Estimates, from a fitted model

# ML-estimated band gap [electron volts]; ML-estimated shear modulus [GPa]; ML-estimated formation enthalpy [eV atom⁻¹]; ML-estimated thermal conductivity λ [W/(m K)]; ML-estimated volume per atom [Å³ per atom]
GeS0.97Se0.03 = 1.59 22 -0.36 1.84 21
Li₃YB₂O₆ = 6.74 46 -2.90 3.33 10.2
SiV₄S₈ = 0.47 45 -1.07 2.15 17.2
GeTe0.97Se0.03 = 0.66 20 -0.22 1.58 27
CaGeN2 = 3.71 64 -0.84 13.4 13.2
MgS₀.₀₅Se₀.₉₅ (P6₃mc) = 4.28 24 -1.52 4.25 24
Zn₃Al₂Te₆ = 2.44 21 -0.61 3.41 29
Sb2Se1.92S1.08 = 1.28 16 -0.27 0.99 26
Ag2GeK1.94Na0.06S4 = 2.75 12 -0.78 0.53 25
Mg₁₁N₁₀C₂ = 3.34 41 -0.82 5.6 12.6
Eu₃F₁₃Te = 3.80 25 -3.49 1.63 14.4
Mg3PdO2(CrO3)2 = 1.55 70 -2.35 4.35 10.6
Ga₀.₀₀₁₈Sn₀.₀₀₉Ge₀.₉₄₅Si₀.₀₄₄₂ = 0.71 47 -0.01 10.7 23
RbEuCl₃ = 3.05 10 -2.57 1.08 33
LuPSe₀.₄O₃.₆ = 5.52 54 -3.10 4.55 13.2
Li₂GePbSe₄ = 1.67 16 -0.79 0.93 24